Surrogate-model predictions

monoclinic Ga2O3, Be_Ga-Ag_Ga complex by surrogate HSE → E_bind (isolated defects minus complex) for neutral pair from neutral constituents 0.73 eV
monoclinic HfO2, Al_Hf-Ag_Hf complex by estimated HSE → E_bind (isolated defects minus complex) for neutral pair from neutral constituents 1.35 eV
4H-SiC (P63mc), P_Si-Ga_C complex by estimated HSE → E_bind (isolated defects minus complex) for Ga_C[+] + P_Si[+] ⇌ (Ga_C-P_Si)[2+] 0.34 eV
ZrO2 (P21/c), interstitial yttrium (Y_i) diffusion, monoclinic, q=+3 by estimated HSE → migration barrier 2.14 eV